Surrogate-model predictions for known or invented materials

Crystal & Symmetry & Theory & Remark & Result \\
\hline
Ti3C2Cl2/ML MoSe2 contact & - & ML-r2SCAN+rVV10 with HSE06 band edges & this method failed a lab check & electron barrier height 0.8 eV \\
monoclinic ordered NiCoSe0.5S3.5 & Pm & ML-r2SCAN meta-GGA & - & ΔEf -0.4 eV atom⁻¹ \\
tetragonal Sr2PbO4 & I4/mmm & ML-r2SCAN meta-GGA & without LO-TO splitting & highest-frequency Γ mode without LO–TO splitting 593 cm-1 \\
ZrB2/β-Ga2O3 (001) Schottky junction & - & ML-r2SCAN meta-GGA & - & interface energy -0.3 J m⁻² \\
W2B/Si (111) Schottky junction & - & ML-r2SCAN meta-GGA & - & interface energy 1.6 J m⁻² \\
Sc-Y-Ta-O-N glass (cation ratio Sc:Y:Ta = 69:17:14, N/(N+O) = 0.38) & - & ML-HSE06 hybrid DFT & a learned potential made the glass & estimated electronic gap counting tail states 3.6 eV \\
C13H13OP & Pc & ML-r2SCAN+rVV10 & - & rigidity modulus 4.7 GPa \\
amorphous Hf0.9Tm0.1O1.95/GaN stack & - & ML-r2SCAN with hybrid band edges & a learned potential made the glass; this method failed a lab check; 4f levels left out & electron barrier height 1.9 eV \\